# Surrogate-model predictions for materials that may not exist (not simulated directly)

When tetragonal AuIn6AlY8 (No. 123) is calculated with ML-DFT (r2SCAN), the percentage of solar radiation absorbed by an opaque slab is 40.5 %.
We ran ML-DFT (r2SCAN) on hexagonal Al6Zr2Y (No. 191) and found that its percentage of solar radiation absorbed by an opaque slab is 45.9 %.
We ran ML-DFT (r2SCAN) on Ba2NpCaPt (P4/mmm) and found that its percentage of solar radiation absorbed by an opaque slab is 44.8 %.
We ran ML-DFT (r2SCAN) on CoCu6Pt (P4/mmm) and found that its percentage of solar radiation absorbed by an opaque slab is 30.5 %.
We ran ML-DFT (r2SCAN) on cubic Mo2TaC (No. 216) and found that its percentage of solar radiation absorbed by an opaque slab is 40.1 %.
We ran ML-DFT (r2SCAN) on cubic Pt4Fe3LaO12 (No. 204) and found that its percentage of solar radiation absorbed by an opaque slab is 69.7 %.
When trigonal Au6Sr2Ge (No. 164) is calculated with ML-DFT (r2SCAN), the percentage of solar radiation absorbed by an opaque slab is 32.8 %.
We ran ML-r²SCAN+U on cubic MoAc (No. 225) and found that its percentage of solar radiation absorbed by an opaque slab is 39.3 %.